Output of a DFT surrogate (not calculations)

We ran ML-r2SCAN on trigonal Cu₄Pt₆Ir₅ [P3m1, no. 156] and found that its bulk modulus is 273 GPa.
We ran ML-r2SCAN on amorphous SiO₂/HfO₂ with a mixed-oxide dipole layer (75% Be, 25% P) (remark: a learned potential made the glass; this method failed a lab check; the HfO2 is largely crystalline) and found that its threshold shift is 0.016 V.
We ran ML-r2SCAN+rVV10 with HSE06 band edges on the half-Heusler ZrCoBi(110)/monoclinic PbTi₃O₇(001) interface and found that its valence offset (film less substrate) is 2.12 eV.
When monoclinic FeMn₂BSe₄(101) [P2₁/m, no. 11] is calculated with ML-r2SCAN+rVV10, the ionization energy is 5.26 eV.
When tetragonal NiBaSr₂O₄ [P4/nmm, no. 129] is calculated with ML-r2SCAN+U, with HSE06's ε∞, the static dielectric constant is 20.4.
When orthorhombic SrI₂ [Pbca, no. 61] is calculated with ML-r2SCAN and r2SCAN+rVV10, the static dielectric constant is 7.4.
We ran an ML model of the study of adsorption in HSE06 (starting from r2SCAN's structures) on monoclinic Zn₃TeS₂(010) [Cc, no. 9] and found that its adsorption energy of O by HSE06 is 2.13 eV.
We ran ML-r2SCAN on monoclinic Ru₁₀Ag₂Cu₂₁Pd₃ [C2/m, no. 12] and found that its shear modulus is 66 GPa.
We ran ML-r2SCAN with hybrid band edges on the Ca₀.₈Al₀.₂O₁.₁/4H-SiC heterojunction (remark: a learned potential made the glass; this method failed a lab check) and found that its electron barrier is -0.15 eV.
When CuRu/alumina, with 7 interfacial O atoms per nm² is calculated with ML-r2SCAN (remark: a learned potential made the glass), the unrelaxed work of separation is 2.02 J/m².
We ran ML-r2SCAN on a learned potential's paths on migration of the Pd interstitial in tetragonal InPd₁₂Y₃ [P4/mmm, no. 123] (path: the easiest) and found that its migration barrier is 0.37 eV.
We ran ML-r2SCAN on trigonal AgPO₃(0001) [P3, no. 143] and found that its ionization energy is 5.93 eV.
We ran ML-HSE06 + spin-orbit coupling on Al0.625Ga0.375P/In0.3125Al0.5625Ga0.125P on GaAs(001) (remark: this method failed a lab check) and found that its hole barrier from the first layer into the second is 0.08 eV.
We ran ML-HSE06 + spin-orbit coupling on an indium arsenide/In₀.₃₁₂₅Al₀.₃₇₅Ga₀.₃₁₂₅As₀.₃₁₂₅Sb₀.₆₈₇₅ heterostructure, coherently strained to (001)-oriented GaSb (remark: this method failed a lab check) and found that its hole barrier from the first layer into the second is -0.32 eV.
We ran ML-r2SCAN on rhombohedral ZrBaF₆(0001) [R3̄, no. 148] (from the bulk band edges) and found that its ionization energy is 9.71 eV.
When a magnesium/diamond(111) stack is calculated with ML-r2SCAN, the interface energy is 2.86 J/m².
We ran ML-r2SCAN with HSE06's shift on amorphous In57Ti35Mo8 oxide (remark: a learned potential made the glass; this method failed a lab check) and found that its predicted Tauc gap is 3.65 eV.
When orthorhombic InGeO₂(102) [Pbca, no. 61] is calculated with ML-r2SCAN, the surface energy is 0.39 J/m².
We ran ML-r2SCAN+U+rVV10 on LiSr6Al6SbO18 [R-3] and found that its formation energy is -3.14 eV per atom.
When migration of the Sc interstitial in orthorhombic Sc₅Ge₂Te₂ [Cmce, no. 64] (path: the easiest) is calculated with ML-r2SCAN on a learned potential's paths, the migration barrier is 0.63 eV.
We ran ML-PBEsol + spin-orbit coupling on trigonal Pb₂HfP₂ [P3̄m1, no. 164] and found that its phonon-limited resistivity at 300 K is 32.2 μΩ cm.
When triclinic Ge₁₀H₁₈Cl₂CoO₆ [P1̄, no. 2] is calculated with ML-r2SCAN+rVV10, the hole mass is 8.1 m_e.
We ran ML-r2SCAN+rVV10 on a-Ag₁₂Si₂₈Te₃₃Se₂₇ (at.%) (remark: a learned potential made the glass) and found that its density is 4.75 g/cm³.
When a-(La₂O₃)₀.₃₅₂(ZrO₂)₀.₅₉₂(Ga₂O₃)₀.₀₅₆ is calculated with ML-r2SCAN with HSE06's shift (remark: a learned potential made the glass; this method failed a lab check), the predicted Tauc gap is 5.22 eV.